Machine-learning estimates for materials that may not exist.

When triclinic Mn4 O8 Pb1 (P1̄) is calculated with ML-r2SCAN+U, the electron effective mass m* is 2.01 m_0.